Q: What does ML-r²SCAN give for a (001)-oriented surface of NbCr2Co2Pd12Pt (space group I4mm, tetragonal)?
A: The E_ads(S) from r2SCAN is -1.88 eV.

Task: estimate the ML model of the study of adsorption in HSE06+D4 (starting from r²SCAN's structures) result for a (215)-oriented surface of Mn2PdPt (space group I4/mmm, tetragonal).
Answer: chlorine adsorption energy E_ads at the HSE06-D4 level -1.67 eV

Q: What does an ML model of the study of adsorption in HSE06 (starting from r²SCAN+rVV10's structures) give for a (10-11)-oriented surface of Ti3S8 (space group R-3, rhombohedral)?
A: The HSE06 adsorption energy of O is 1.25 eV.

Task: estimate the ML-RPBE result for a (20-21)-oriented surface of LaRh2Al3 (space group P6/mmm, hexagonal).
Answer: RPBE-calculated hydrogen adsorption energy ΔE_H* -0.43 eV

Q: What does ML-RPBE give for the (132) surface of ScZn2As (space group Cmcm)?
A: The ΔE_ads(OH) at the RPBE level is -1.22 eV.

Task: estimate the ML-RPBE result for the (104) surface of V2GeSiAs2 (space group P-4m2).
Answer: ΔE_ads(OH) at the RPBE level -0.68 eV

Q: What does ML-RPBE give for a (112)-oriented surface of Ca5Sn3 (space group I4/mcm, tetragonal)?
A: The RPBE-calculated hydrogen adsorption energy ΔE_H* is -0.56 eV.

Q: What does an ML model of the study of adsorption in HSE06+D4 (starting from r²SCAN's structures) give for a (01-18)-oriented surface of HfTa3C4 (space group R-3m, rhombohedral)?
A: The oxygen adsorption energy E_ads at the HSE06-D4 level is -0.22 eV.

Task: estimate the ML-RPBE result for a (20-1)-oriented surface of PtTe2 (space group C2/m, monoclinic).
Answer: RPBE-calculated carbon adsorption energy ΔE_C* 4.55 eV

Task: estimate the ML model of the study of adsorption in HSE06 (starting from r²SCAN's structures) result for a (001)-oriented surface of ScCrO4I (space group C2/m, monoclinic).
Answer: HSE06 adsorption energy of CO -0.27 eV

Q: What does an ML model of the study of adsorption in HSE06+D4 (starting from r²SCAN's structures) give for a (001)-oriented surface of Ni3BiIr15Pd (space group P2/m, monoclinic)?
A: The chlorine adsorption energy E_ads at the HSE06-D4 level is -0.21 eV.

Q: What does ML-RPBE give for a (101)-oriented surface of Sb3TeAs3P (space group Pmmm, orthorhombic)?
A: The RPBE-calculated carbon adsorption energy ΔE_C* is 4.11 eV.

Task: estimate the ML-RPBE result for a (100)-oriented surface of InGa2Au3 (space group Pc, monoclinic).
Answer: RPBE-calculated carbon adsorption energy ΔE_C* 4.26 eV

Q: What does ML-r²SCAN give for a (100)-oriented surface of Ag3TaTe4 (space group P-43m, cubic)?
A: The E_ads of H2O (r2SCAN) is -0.83 eV.

Task: estimate the ML model of the study of adsorption in HSE06+D4 (starting from r²SCAN's structures) result for a (001)-oriented surface of IrCu (space group C2/m, monoclinic).
Answer: CO adsorption energy (HSE06+D4) -1.22 eV

Q: What does an ML model of the study of adsorption in HSE06+D4 (starting from r²SCAN's structures) give for a (10-10)-oriented surface of K2GaAlO4 (space group P-3m1, trigonal)?
A: The H2O adsorption energy (HSE06+D4) is -1.03 eV.